Predictions of a model fitted to DFT for real and hypothetical materials (not simulated directly)

Crystal, Symmetry, Case, Functional, Remark, Result
Si0.25Ge0.75/Si0.4375Ge0.5625 on Si0.375Ge0.625(001), -, -, ML-HSE06 with spin–orbit coupling, this method failed a lab check, VBO (Si0.25Ge0.75 − Si0.4375Ge0.5625) 0.17 eV
BaTe2, C2/c, N on Te's site, ML-r²SCAN+rVV10 with HSE06 band edges, further charges may be stable, (-/0) thermodynamic transition level above the valence band edge 0.57 eV
hexagonal Nb3CoPt2Ga3, P-62m, -, ML-r2SCAN meta-GGA, -, Drude plasma energy ħΩ_p 2.16 eV
orthorhombic MgSnSiO5, Pnnm, "neutral Si vacancy defect, Si-rich growth conditions", ML-r²SCAN+rVV10, -, defect formation energy 13.62 eV
ScAs on AlGaSb2(001), -, -, ML-r2SCAN meta-GGA, -, areal energy density of the interface 0.86 J m-2
orthorhombic Ag3Sn (001) on orthorhombic Rb2S5 (001), -, -, ML-r²SCAN+rVV10, this method failed a lab check, interfacial work of separation 0.48 J m-2
orthorhombic Li2PbThS4, Pbcn, -, ML-HSE06 hybrid DFT, -, estimated Eg 2.78 eV
Co (0001) on an α-MoB-structured MoB (112) substrate, -, -, ML-r²SCAN+rVV10, this method failed a lab check, interfacial work of separation 4.38 J m-2